Estimates, from a fitted model

For each compound: ML-estimated elastic stiffness constant C11 [GPa]; ML-estimated melting point [K]; ML-estimated volume per atom [Å³]
Ca0.01Er0.0002Mg0.0098Mn0.98CO3 is 223, 1300, 10.34
ZrZn3Pb3Br3F13 is 71, 890, 16.70
yttrium tungsten oxide (Y2W2O7) is 320, 2100, 12.30
intermetallic Hf0.19Zr0.81 is 145, 1900, 23.0
intermetallic Nd0.9Er0.1 (P63/mmc, hexagonal) is 56, 1300, 33.6
Sn3Al2(SiO4)3 is 190, 1300, 12.53
In0.3AgSe2Ga0.7 is 72, 1100, 25.2
SmNi2B2C (I4/mmm) is 289, 1900, 11.15